C₁₃H₁₈O₃ (space group P2₁), (20-3) face, from the bulk band edges
functional: ML-HSE06 hybrid DFT
ionization potential: 6.1 eV

Pm-3m PrMg(110) on R-3m Bi2GeTe4(0001)
functional: ML-r2SCAN+rVV10 with HSE06 band edges
remark: this method failed a lab check; 4f levels left out
electron barrier: -0.3 eV

Pna21 BiInO3(110) on Ibam SiSe2(010)
functional: ML-r2SCAN+rVV10 with HSE06 band edges
valence offset (film less substrate): 0.2 eV

V₃Ca₅O₁₃ (space group P6₃/m), (11-20) face
functional: ML-r2SCAN meta-GGA
surface energy: 0.7 J/m²

Zn₂Ti (space group P6₃/mmc), Ti and Zn on each other's sites, charge: 0
functional: ML-r2SCAN meta-GGA
energy to exchange two nearby atoms: 1.6 eV

Li21Mn2CrPt16 (space group P63/mmc)
functional: ML-r2SCAN, from the Fermi surface
mean plasma frequency: 3.3 eV

amorphous In52As26Cu13Se9 oxide
functional: ML-r2SCAN+rVV10
remark: a learned potential made the glass
density: 5.8 g/cm³

Ga₄Cu₅Ba₂ (space group Fmmm), (001) face
functional: ML-DFT (PBEsol)
work function: 2.6 eV